Estimates, from a fitted model

# ML-estimated formation enthalpy [eV/at.]; ML-estimated hardness [GPa]; ML-estimated Young's modulus [GPa]; ML-estimated incompressibility [gigapascals]
ErTm3S6 (erbium thulium sulfide): -2.32, 3.6, 92, 77
ScNi3: -0.43, 3.8, 182, 150
TeMn2: -0.23, 2.0, 55, 44.1
Au-Gd-Tl-Y compound Au3GdTlY: -0.75, 2.6, 82, 94
SbBr: -0.40, 0.70, 20.5, 17.0
La4Br9Cl3: -2.48, 0.9, 36.6, 31.9
PrBO3 (C2/m): -3.41, 6.9, 138, 122
La3Fe5O12 (lanthanum iron oxide): -2.56, 8, 155, 140